All values below are estimates from a machine-learned model of what the named method would give, not calculations or measurements. Some random noise has been added.

The value we adopt for the surrogate r2SCAN segregation energy of a single N interstitial at the SiGe(001) face beneath a layer of Ti (remark: an idealized interface) is -2.0 eV.
[surrogate r2SCAN] The segregation energy (negative when the best interface site is more stable than a site inside the semiconductor) for a single H interstitial at the Si(111) face beneath a layer of Sc5Si3 (remark: an idealized interface) is -1.2 eV.
Applied to the Cl interstitial at the plane of contact between Sb and Si(110) (remark: an idealized interface), surrogate r2SCAN gives the solute segregation energy (energy with the dopant at its preferred interface site less that with it in the semiconductor) as -4.3 eV.
For a system consisting of a single N interstitial at the plane of contact between AuZn (relaxed from COD 1510322) and Si(110) (remark: an idealized interface), the surrogate r2SCAN interface segregation energy (lowest-energy interface site minus semiconductor bulk site) is -1.2 eV.
In the surrogate r2SCAN description of a single Hf interstitial sitting between the TaGe2 film and the Si(001) surface (remark: an idealized interface), the bulk-to-interface segregation energy is -3.4 eV.
System: a single vanadium interstitial located at the Si(111)/CoSi2 boundary (remark: an idealized interface); functional: surrogate r2SCAN; segregation energy per atom (most stable interface position minus a position inside the semiconductor): about -2.7 eV.
Checked the surrogate r2SCAN segregation energy for substitutional S on the Si site at the SiGe3(001) face beneath a layer of amorphous SiO2 (remark: an idealized interface; a learned potential made the glass) and got -2.3 eV.
Our surrogate r2SCAN estimate of the segregation energy (dopant energy at the best interface site minus that inside the semiconductor) for a single Ru interstitial at the plane of contact between AuGa and Ge(110) (remark: an idealized interface) is -2.0 eV.
